Surrogate-model predictions

crystal & functional & remark & work of separation [J/m²] \\
\hline
β-Mo$_2$N(001) with a cubic NdSe(100) overlayer & ML-r2SCAN+rVV10 & - & 2.21 \\
Fm-3m Ir(110) on P63/mmc Ti2AlN(10-10) & ML-r2SCAN+rVV10 & - & 3.75 \\
P63/mmc Os(0001) on P63/mmc MnAs(10-10) & ML-r2SCAN+rVV10 & - & 2.99 \\
TiSi$_2$(111) [Fddd] with a tetragonal NbAs(001) overlayer & ML-r2SCAN+rVV10 & - & 3.97 \\
cubic YSb(100) with a tetragonal W$_2$B(211) overlayer & ML-r2SCAN+rVV10 & - & 2.3 \\
α-Ti$_3$AlC$_2$(0001) with a fcc Ac(100) overlayer & ML-r2SCAN+rVV10 & - & 2.31 \\
Pt(001)/Ti$_2$N(110) stack & ML-r2SCAN+rVV10 & this method has passed no lab check, and failed one on pairs that react & 5.18 \\
tetragonal K$_2$HgO$_2$(001) with a hexagonal SrP(10$\bar{1}$0) overlayer & ML-r2SCAN+rVV10 & - & 0.52 \\
R-3m PtCoO2(0001) on Pnnm CaBr2(110) & ML-r2SCAN+rVV10 & this method failed a lab check: work of separation & 1.29 \\
La(111)/O-terminated PdCoO$_2$(0001) stack & ML-r2SCAN+rVV10 & this method has passed no lab check, and failed one on pairs that react & 5.15 \\
Cmc21 Y3GaO6(110) on Ibam Ba2ZnBi2(011) & ML-r2SCAN+rVV10 & - & 0.9 \\
CuZn(110) on Sr-ended SrZrO3(010) (orthorhombic perovskite structure) & ML-r2SCAN+rVV10 & this method failed a lab check: a work of adhesion's change between two substrates & 0.98 \\
I4/mmm Mn2Au(001) on P42/nmc HfO2(001) & ML-r2SCAN+rVV10 & this method failed a lab check: work of separation & 1.56 \\
hexagonal NaO(10$\bar{1}$0) with a monoclinic NbSb$_2$(20$\bar{1}$) overlayer & ML-r2SCAN+rVV10 & this method failed a lab check: work of separation & 0.99 \\
CsCl-type NdCd(110) with a cubic Cu$_3$Au(111) overlayer & ML-r2SCAN+rVV10 & - & 2.44 \\
monoclinic Ir$_4$Si$_5$(10$\bar{1}$) with a fcc Cu(110) overlayer & ML-r2SCAN+rVV10 & - & 3.24 \\
cubic SrS(100) with a tetragonal V$_5$Si$_3$(100) overlayer & ML-r2SCAN+rVV10 & this method failed a lab check: work of separation & 1.37 \\
trigonal CaSb$_2$O$_6$(10$\bar{1}$2) with an α-Cr$_2$O$_3$(01$\bar{1}$2) overlayer & ML-r2SCAN+rVV10 & - & 1.72 \\
hexagonal Ta$_4$AlC$_3$(0001) with a bcc Ta(100) overlayer & ML-r2SCAN+rVV10 & - & 4.4 \\
cubic AlAs(110) with a cation-ordered rock-salt Li$_3$NbO$_4$(110) overlayer & ML-r2SCAN+rVV10 & - & 0.79 \\
bcc Cr(100) with a monoclinic CoGe(110) overlayer & ML-r2SCAN+rVV10 & - & 3.99 \\
cubic SiC$_2$N$_4$(111) with a rhombohedral Sr$_3$P$_2$O$_8$(0001) overlayer & ML-r2SCAN+rVV10 & - & 1.18 \\
rhombohedral ZnSnF$_6$(01$\bar{1}$2) with a cubic TiIr$_3$(110) overlayer & ML-r2SCAN+rVV10 & this method failed a lab check: work of separation & 1.14 \\
Ni(001)/CaSnO$_3$(001) stack & ML-r2SCAN+rVV10 & this method failed a lab check: a work of adhesion's change between two substrates & 2.19 \\